- Cd0.4375Mg0.5625S0.5Se0.5/In0.875Al0.125As0.1875P0.8125 heterojunction on a (110) InP substrate: ML-HSE06+SOC (remark: this method failed a lab check) band offset CBM(second layer) − CBM(first layer) -0.16 eV